Values estimated by a neural network for materials that may not exist (not simulated directly):

When TiAl(101) on MgCO3(10−14) (calcite structure) is calculated with ML-r2SCAN+rVV10, the spacing is 2.01 Å. We ran ML-r2SCAN+rVV10 on Rh(001) on TiC(001) and found that its spacing is 1.65 Å. We ran ML-r2SCAN+rVV10 on Cr(110) on Sr-terminated SrHfO3(101) and found that its spacing is 2.45 Å. We ran ML-r2SCAN+rVV10 on Tl(0001) on S-terminated Ti2SC(0001) and found that its spacing is 2.62 Å. We ran ML-r2SCAN+rVV10 on Sn(100) on ScPO4(100) (zircon structure) and found that its spacing is 2.53 Å. When Ag(001) on LiF(110) is calculated with ML-r2SCAN+rVV10, the spacing is 2.58 Å. When Ru(0001) on Si-terminated CoSi(111) is calculated with ML-r2SCAN+rVV10, the spacing is 1.59 Å. We ran ML-r2SCAN+rVV10 on Nb(110) on Si2N2O(010) and found that its spacing is 1.75 Å.